Estimates for ideal, clean interfaces

According to ML-estimated r²SCAN+rVV10, body-centered cubic potassium(110) on a cubic tantalum carbide (100) substrate has an interfacial work of separation of 0.74 J/m². At the ML-estimated r²SCAN+rVV10 level, tetragonal MnIr(101) on a B2 LiTl(110) substrate shows an interfacial work of separation of 2.36 J/m². According to ML-estimated r²SCAN+rVV10, tetragonal cobalt distannide (101) on a cubic FeNi$_3$(111) substrate has an interfacial work of separation of 2.78 J/m². According to ML-estimated r²SCAN+rVV10, orthorhombic YGe$_3$(021) on a cubic PdCu$_3$(100) substrate has an interfacial work of separation of 2.69 J/m². At the ML-estimated r²SCAN+rVV10 level, Hf(0001) on Sn-ended CaSnO3(010) (orthorhombic perovskite structure) (remark: this method failed a lab check: a work of adhesion's change between two substrates) shows an interfacial work of separation of 4.96 J/m². At the ML-estimated r²SCAN+rVV10 level, orthorhombic Ru$_5$Si$_3$(100) on a hexagonal cobalt(10$\bar{1}$0) substrate shows an interfacial work of separation of 4.49 J/m². According to ML-estimated r²SCAN+rVV10, cubic trivanadium silicide (110) on an orthorhombic BaPd(010) substrate has an interfacial work of separation of 1.75 J/m². According to ML-estimated r²SCAN+rVV10, orthorhombic titanium digermanide (111) on a trigonal CaZn$_2$As$_2$(10$\bar{1}$1) substrate (remark: this method failed a lab check: work of separation) has an interfacial work of separation of 0.7 J/m². According to ML-estimated r²SCAN+rVV10, orthorhombic chrome carbide (001) on a cubic potassium hexafluorosilicate (111) substrate (remark: this method failed a lab check: work of separation) has an interfacial work of separation of 0.32 J/m². At the ML-estimated r²SCAN+rVV10 level, tetragonal Zr$_2$Ni(101) on an orthorhombic scandium monosilicide (111) substrate shows an interfacial work of separation of 3.45 J/m². At the ML-estimated r²SCAN+rVV10 level, Fm-3m TbTe(100) on P63/mmc MoSe2(0001) (remark: this method failed a lab check: work of separation) shows an interfacial work of separation of 0.56 J/m². At the ML-estimated r²SCAN+rVV10 level, cubic holmium monotelluride (100) on a hexagonal NbAu$_2$(11$\bar{2}$0) substrate shows an interfacial work of separation of 2.09 J/m². According to ML-estimated r²SCAN+rVV10, cubic perovskite rubidium calcium fluoride (110) on a tetragonal calcium peroxide (001) substrate has an interfacial work of separation of 0.55 J/m². According to ML-estimated r²SCAN+rVV10, CsCl-type YAg(111) on a hexagonal hafnium diboride (10$\bar{1}$1) substrate has an interfacial work of separation of 2.78 J/m². At the ML-estimated r²SCAN+rVV10 level, orthorhombic palladium disulfide (001) on a tetragonal tin monoxide (001) substrate shows an interfacial work of separation of 0.41 J/m². According to ML-estimated r²SCAN+rVV10, CrB-type tantalum monoboride (001) on an orthorhombic BiTi$_8$O$_7$(010) substrate has an interfacial work of separation of 2.86 J/m². At the ML-estimated r²SCAN+rVV10 level, tetragonal CoPt(101) on a trigonal magnesium antimonide (10$\bar{1}$1) substrate (remark: this method failed a lab check: work of separation) shows an interfacial work of separation of 1.84 J/m². At the ML-estimated r²SCAN+rVV10 level, hexagonal aluminum diboride (0001) on a β-Ta$_2$N(0001) substrate shows an interfacial work of separation of 7.01 J/m². At the ML-estimated r²SCAN+rVV10 level, P213 CoSi(110) on P-4m2 InGaSb2(001) [zincblende (100)] (remark: this method failed a lab check: work of separation) shows an interfacial work of separation of 1.35 J/m². According to ML-estimated r²SCAN+rVV10, C2/m TiO(20-1) on Fm-3m Yb(100) has an interfacial work of separation of 1.44 J/m². At the ML-estimated r²SCAN+rVV10 level, Fm-3m Pt(100) on R-3m NaScO2(0001) (remark: this method failed a lab check: work of separation) shows an interfacial work of separation of 0.86 J/m². At the ML-estimated r²SCAN+rVV10 level, cubic niobium-tin(111) on a hexagonal carbon(0001) substrate shows an interfacial work of separation of 0.88 J/m². According to ML-estimated r²SCAN+rVV10, P63/mmc Nd(0001) on Fm-3m HfN(100) has an interfacial work of separation of 1.89 J/m². At the ML-estimated r²SCAN+rVV10 level, cubic lanthanum monoselenide (100) on a tetragonal cadmium silicon arsenide (110) substrate (remark: this method failed a lab check: work of separation) shows an interfacial work of separation of 1.35 J/m². At the ML-estimated r²SCAN+rVV10 level, cubic TaIr$_3$(100) on a tetragonal Sr$_3$Ti$_2$O$_7$(001) substrate (remark: this method failed a lab check: work of separation) shows an interfacial work of separation of 2.76 J/m². At the ML-estimated r²SCAN+rVV10 level, face-centered cubic gold(111) on a cubic LuMg(100) substrate shows an interfacial work of separation of 3.92 J/m². At the ML-estimated r²SCAN+rVV10 level, rutile-type ruthenium dioxide (100) on a cubic iridium(110) substrate shows an interfacial work of separation of 2.9 J/m². According to ML-estimated r²SCAN+rVV10, cubic germanium telluride (100) on a cubic praseodymium nitride (100) substrate has an interfacial work of separation of 0.74 J/m². According to ML-estimated r²SCAN+rVV10, Fm-3m Pt(100) on Fm-3m SrSe(100) (remark: this method failed a lab check: work of separation) has an interfacial work of separation of 1.61 J/m². At the ML-estimated r²SCAN+rVV10 level, Co2Si-type dinickel germanide (100) on a monoclinic strontium metasilicate (11$\bar{1}$) substrate (remark: this method failed a lab check: work of separation) shows an interfacial work of separation of 0.8 J/m². At the ML-estimated r²SCAN+rVV10 level, cubic LaRu$_2$(100) on a tetragonal zinc germanium arsenide (100) substrate (remark: this method failed a lab check: work of separation) shows an interfacial work of separation of 3.22 J/m². According to ML-estimated r²SCAN+rVV10, F-43m ScAuSn(110) on Fd-3m Si(100) has an interfacial work of separation of 2.31 J/m².